{"compound": "PbZrₓGe₁₋ₓO₃ (x = 0.5)–NaSbO₃ heterointerface on La₀.₅Y₀.₅ScO₃(001)", "method": "an ML model of a dielectric-dependent hybrid + spin-orbit coupling", "remark": "this method failed a lab check", "valence band step from NaSbO₃ to PbZr₀.₅Ge₀.₅O₃ [eV]": 1.3}
{"compound": "cubic PbF₂(110) deposited on cubic SrZrO₃(100), fit 3", "method": "ML-r2SCAN+rVV10 with HSE06 band edges", "valence band step from SrZrO₃ to PbF₂ [eV]": -0.8}
{"compound": "amorphous Al₂₄.₇Si₇.₅Hf₅.₂O₆₂.₅", "method": "ML-r2SCAN+rVV10", "remark": "a learned potential made the glass", "E [GPa]": 134}
{"compound": "amorphous Si₂₀.₇Ca₅.₁W₄.₈Al₃.₄O₆₆", "method": "ML-r2SCAN+rVV10", "remark": "a learned potential made the glass", "mass density [g/cm^3]": 3.1}
{"compound": "orthorhombic TlGe₂PCu₄", "space_group": "Cmmm", "method": "ML-r2SCAN meta-GGA", "predicted band gap [eV]": 0.0}
{"compound": "amorphous Si₂₁.₂K₁₂.₇B₆.₉O₅₉.₂", "method": "ML-r2SCAN+rVV10", "remark": "a learned potential made the glass", "E [GPa]": 33}
{"compound": "V₃Pt in contact with ZnS(110)", "method": "ML-r2SCAN meta-GGA", "interfacial energy σ [J m-2]": 1.1}
{"compound": "orthorhombic MoTa₂BN₂", "space_group": "Amm2", "method": "ML-r2SCAN meta-GGA", "predicted band gap [eV]": 0.0}
{"compound": "orthorhombic CaBNb₂O₆", "space_group": "Pmc2₁", "method": "ML-HSE06 hybrid DFT", "predicted band gap [eV]": 0.9}
{"compound": "monoclinic Pt₄Ir₄Rb₄Ge₃SiAs₄", "space_group": "C2", "system": "(010) slab", "method": "an ML model of the study of adsorption in HSE06+D4 (starting from r2SCAN's structures)", "E_ads(C) from HSE06+D4 [eV]": 4.5}
{"compound": "rhombohedral Mg₂InBi₃S₈ (magnesium indium bismuth sulfide)", "space_group": "R-3m", "method": "ML-r2SCAN meta-GGA", "remark": "without LO-TO splitting", "top zone-centre optical mode [1/cm]": 336}
{"compound": "hexagonal Cu₂Ti₃O₈ (copper titanium oxide)", "space_group": "P6₃22", "method": "ML-HSE06 hybrid DFT", "high-frequency dielectric constant": 5.3}
{"compound": "Th5Rh3", "space_group": "P63/mcm", "method": "ML-r2SCAN+rVV10", "bulk modulus K [GPa]": 92}
{"compound": "cubic Ta(100) on top of monoclinic In₂Ge₂O₇(010)", "method": "ML-r2SCAN+rVV10", "remark": "this method failed a lab check", "work of separation per unit area [J m-2]": 3.3}
{"compound": "monoclinic intermetallic Ba₂Mg₂Ga", "space_group": "C2/c", "method": "ML-r2SCAN meta-GGA", "predicted band gap [eV]": 0.0}
{"compound": "P-3m1 Ni2In3(01-11) on Fd-3m La2Zr2O7(110)", "method": "ML-r2SCAN+rVV10 with HSE06 band edges", "remark": "this method failed a lab check", "n-type Schottky barrier [eV]": 1.9}
{"compound": "tetragonal In₂Zn₂Y₁₃Ge₂N₂₁", "space_group": "P-4m2", "method": "ML-r2SCAN meta-GGA", "shear modulus μ [GPa]": 86}
{"compound": "monoclinic Pt₃Ir₃₀Ni₃Al₁₄Ta₁₄", "space_group": "P2₁/m", "method": "ML-r2SCAN meta-GGA", "shear modulus μ [GPa]": 126}
{"compound": "trigonal Sn₂Ga₂Mg₂HfTe₂O₁₇", "space_group": "P-31c", "system": "temperature: 300", "method": "ML-r2SCAN meta-GGA", "average lattice thermal conductivity κL at 300 K without isotope scattering (Boltzmann transport equation, r2SCAN) [W/m-K]": 8}
{"compound": "monolayer ZrSe2 on TiTe2", "method": "ML-r2SCAN+rVV10 with HSE06 band edges", "remark": "this method failed a lab check", "n-type Schottky barrier [eV]": 0.3}
{"compound": "hexagonal Ho₃ZrSb₅ (holmium zirconium antimonide)", "space_group": "P6₃/mcm", "system": "pair of Ho_Zr and Zr_Ho antisite defects, charge: 0", "method": "ML-r2SCAN+rVV10", "formation energy of a close antisite pair [eV]": 1.2}
{"compound": "orthorhombic SeCl₂", "space_group": "P2₁2₁2₁", "method": "ML-r2SCAN+D4", "remark": "without LO-TO splitting", "top zone-centre optical mode [1/cm]": 354}
{"compound": "monoclinic K₂O₂ (potassium oxide)", "space_group": "C2/m", "system": "H interstitial", "method": "ML-r2SCAN with HSE06 band edges", "remark": "further charges may be stable", "(0/-) acceptor level above the valence band [eV]": 1.8}
{"compound": "orthorhombic Cs₂SeO₄", "space_group": "Fddd", "method": "ML-r2SCAN meta-GGA", "CBM effective mass [mₑ]": 0.5}